Task: estimate the ML-r2SCAN+rVV10 result for TeO2-Bi2O3-HfO2-ZrO2 glass (molar ratio 67.8:14.9:9.2:8) (remark: a learned potential made the glass).
Answer: formation energy -1.6 eV/atom

Task: estimate the ML-r2SCAN result for glassy Co85W8B7 (remark: a learned potential made the glass).
Answer: formation energy 0.2 eV/atom

Q: What does ML-r2SCAN+rVV10 give for Hf0.47Al0.31Sr0.22O1.18N0.3 glass (remark: a learned potential made the glass)?
A: The formation energy is -3.1 eV/atom.

Task: estimate the ML-r2SCAN+rVV10 result for SiO2-Al2O3-ZrO2 glass (molar ratio 46.7:19.8:33.5) (remark: a learned potential made the glass).
Answer: formation energy -3.2 eV/atom